| compound | functional | remark | work of separation [J/m²] |
|---|---|---|---|
| orthorhombic W2C(111) on top of tetragonal LaOF(101) | ML-r2SCAN+rVV10 | this method failed a lab check | 1.66 |
| Fm-3m CaF2(111) on Pnma SrZnO2(001), fit 2 | ML-r2SCAN+rVV10 | this method failed a lab check | 1.03 |